HgMg2N (P63/mmc, no. 194), (11-20) surface plane by ML-DFT (r2SCAN) -> surface energy per unit area 0.84 J m-2
NbCu2KSe4 (Ama2, no. 40), neutral copper-site vacancy (V_Cu), at the Cu-rich extreme by ML-DFT (r2SCAN) -> ΔEf 1.14 eV